Estimates, from a fitted model

Columns: ML-estimated energy gap [electron-volts]; ML-estimated formation enthalpy [eV/atom]
Tm2SO4: 4.28 -3.12
P6AsTe2: 0.83 -0.04
BaPr2Zn0.7Cd0.3S5 [I4/mcm]: 2.55 -2.08
Al0.08Sn0.92S: 1.22 -0.55
WSe1.8S0.2: 1.66 -0.65
Bi2Cl4O13: 4.77 -0.34
ScNiN0.2Sb0.8: 0.31 -0.99
BaCu2GeS3.5O0.5: 2.52 -1.06
Ag0.005Na0.495SnPb1.75S4: 1.57 -0.59
Ag2Ga2GeS6: 2.73 -0.62
Sn0.05Ge0.95SbInTe4: 0.52 -0.26
In4As4HgS: 0.35 -0.29
Li2ZnSi0.08Ge0.92: 1.13 -0.37
In2SnTe2.99Se0.01: 0.47 -0.37
Zn0.85Hg0.15Te: 1.52 -0.52
CuBa2P2: 0.85 -0.99